The room-temperature ML-estimated thermal conductivity of Tl3Ga6AgS11 is 0.83 W/mK.
The room-temperature ML-estimated thermal conductivity of CsMgCuCl5 is 1.32 W/mK.
The room-temperature ML-estimated thermal conductivity of CsNaCl2 is 0.85 W/mK.
The room-temperature ML-estimated thermal conductivity of Ba0.72Sr0.28F2 is 2.94 W/mK.
The room-temperature ML-estimated thermal conductivity of BaCa3Ge2 is 1.44 W/mK.
The room-temperature ML-estimated thermal conductivity of Mn3Cu2S8 is 3.34 W/mK.
The room-temperature ML-estimated thermal conductivity of As2MgSn is 4.66 W/mK.
The room-temperature ML-estimated thermal conductivity of Ge3N3.4132S0.2968Sb0.22 is 15.9 W/mK.